According to ML-r2SCAN, the (11-20) surface of ZnTa4Re4Os in No. 166 has a γ_surf of 3.10 J/m2.
At the ML-r2SCAN+rVV10 level, the (210) surface of SnAs2O7 in P212121 shows a γ_surf of 1.05 J/m2.
According to ML-r2SCAN, the (10-14) surface of Co4Ni3 in No. 146 has a γ_surf of 2.49 J/m2.
According to ML-PBEsol, the (0001) surface of Mn3FeSe6 in No. 183 has a γ_surf of 0.39 J/m2.
According to ML-r2SCAN, the (111) surface of Hf3TlC in No. 221 has a γ_surf of 1.91 J/m2.
At the ML-PBEsol level, the (21-34) surface of Ca3Pt2 in R-3 shows a γ_surf of 0.82 J/m2.
According to ML-r2SCAN+rVV10, the (001) surface of La3Y3Ni4S14 in No. 31 has a γ_surf of 0.92 J/m2.
According to ML-r2SCAN, the (311) surface of MgGa6GeAs8 in No. 216 has a γ_surf of 0.81 J/m2.